Surrogate-model predictions:

ML-r2SCAN run on orthorhombic Pt₂HgZnSe₂O₁₂ (space group Cmc2₁), evaluated at temperature T = 300 K finished: cutoff frequency for 50% of the phonon heat transport = 56.0 cm-1
ML-r2SCAN+rVV10 run on tetragonal SnMnLi₂Te₄ (space group I4̄2m), evaluated at temperature T = 300 K finished: cutoff frequency for 50% of the phonon heat transport = 27.6 cm-1
ML-r2SCAN+rVV10 run on trigonal CuS₂O₆F₂ (space group P3̄), evaluated at temperature T = 300 K finished: cutoff frequency for 50% of the phonon heat transport = 47.1 cm-1
ML-r2SCAN run on tetragonal PoO₂ (space group P4₁2₁2), evaluated at temperature T = 300 K finished: cutoff frequency for 50% of the phonon heat transport = 41.4 cm-1
ML-r2SCAN run on monoclinic ZnKS₂ (space group C2/m), evaluated at temperature T = 300 K finished: cutoff frequency for 50% of the phonon heat transport = 44.2 cm-1
ML-r2SCAN+rVV10 run on triclinic Au₂BaSiSe₃Te (space group P1), evaluated at temperature T = 300 K finished: cutoff frequency for 50% of the phonon heat transport = 23.9 cm-1
ML-r2SCAN run on ZnPbUO6 (space group P21), at 300 K finished: cutoff frequency for 50% of the phonon heat transport = 42.6 cm-1
ML-r2SCAN run on AcThPO2 (space group P3m1), at 300 K finished: cutoff frequency for 50% of the phonon heat transport = 52.7 cm-1
ML-r2SCAN+rVV10 run on monoclinic InAgTeS (space group Cc), evaluated at temperature T = 300 K finished: cutoff frequency for 50% of the phonon heat transport = 21.1 cm-1
ML-r2SCAN run on monoclinic RuPrBa₂O₆ (space group C2/m), evaluated at temperature T = 300 K finished: cutoff frequency for 50% of the phonon heat transport = 87.8 cm-1
ML-r2SCAN+rVV10 run on BaSrMgP2 (space group Cmc21), at 300 K finished: cutoff frequency for 50% of the phonon heat transport = 42.4 cm-1
ML-r2SCAN run on rhombohedral IrBi₆O₁₂ (space group R3̄), evaluated at temperature T = 300 K finished: cutoff frequency for 50% of the phonon heat transport = 35.4 cm-1
ML-r2SCAN run on Ra2La3Si3O12F (space group P63/m), at 300 K finished: cutoff frequency for 50% of the phonon heat transport = 41.3 cm-1
ML-r2SCAN+rVV10 run on monoclinic ordered BaI₁.₅Cl₀.₅ (space group C2/m), evaluated at temperature T = 300 K finished: cutoff frequency for 50% of the phonon heat transport = 22.2 cm-1
ML-r2SCAN run on orthorhombic AlMgScS₄ (space group Cmmm), evaluated at temperature T = 300 K finished: cutoff frequency for 50% of the phonon heat transport = 65.9 cm-1
ML-r2SCAN run on hexagonal Bi₂BaO₆ (space group P6₃/mcm), evaluated at temperature T = 300 K finished: cutoff frequency for 50% of the phonon heat transport = 45.9 cm-1
ML-r2SCAN run on monoclinic LaKSiSe₄ (space group P2₁), evaluated at temperature T = 300 K finished: cutoff frequency for 50% of the phonon heat transport = 27.7 cm-1
ML-r2SCAN run on Ba5(FeO4)3Br (space group P63/m), at 300 K finished: cutoff frequency for 50% of the phonon heat transport = 34.8 cm-1
ML-r2SCAN run on CaScNb3P2O14 (space group P21/c), at 300 K finished: cutoff frequency for 50% of the phonon heat transport = 60.7 cm-1
ML-r2SCAN run on triclinic CuFr₄Si₂O₇ (space group P1̄), evaluated at temperature T = 300 K finished: cutoff frequency for 50% of the phonon heat transport = 33.6 cm-1
ML-r2SCAN+rVV10 run on VOF3 (space group Aem2), at 300 K finished: cutoff frequency for 50% of the phonon heat transport = 72.5 cm-1
ML-r2SCAN+rVV10 run on orthorhombic CuYSrTe₂S (space group Cmcm), evaluated at temperature T = 300 K finished: cutoff frequency for 50% of the phonon heat transport = 41.5 cm-1
ML-r2SCAN run on orthorhombic Cu₃Cs₂O₄ (space group Ibam), evaluated at temperature T = 300 K finished: cutoff frequency for 50% of the phonon heat transport = 66.0 cm-1
ML-r2SCAN run on triclinic Sc₃SmCa₃Ba₂B₄O₁₇ (space group P1̄), evaluated at temperature T = 300 K finished: cutoff frequency for 50% of the phonon heat transport = 54.6 cm-1